Approximate values: calculated results with some random noise added.

The predicted hole barrier for an α-Co2Si(001) contact on cubic antiperovskite K3OI(100) (remark: this method failed a lab check: a barrier's change between two metals on one substrate), using approximate r²SCAN+rVV10 with HSE06 band edges, is 2.62 eV.
Turning to vacancy-mediated In diffusion on the Zr sublattice in monoclinic O2Zr (P21/c, q=-5) (remark: The guest and the vacancy have formal charges of one sign, so they may repel, and be kept together only by the definition), the approximate DFT (r2SCAN) upper bound on the migration barrier (in all three dimensions) amounts to about 3.1 eV.
The predicted upper bound on the migration barrier (in all three dimensions) for Ta_i diffusion in polar orthorhombic HfO2 (Pca21, q=+5), using approximate DFT (r2SCAN), is about 4.18 eV.
The entry for Ge_i diffusion in ordered ferroelectric Hf0.5Zr0.5O2 (Pc, q=+4) records the approximate hybrid DFT (HSE06) migration barrier (along [1 0 0]) as 2.48 eV.
Our approximate DFT (r2SCAN) estimate of the lowest energy found relative to the nearest pair (charge -1, 4.45 Å apart) for the F-Sr pair (F_O–Sr_Hf) in ordered Hf0.5Zr0.5O2 (Pc, chemically ordered alloy) is about 0.42 eV.
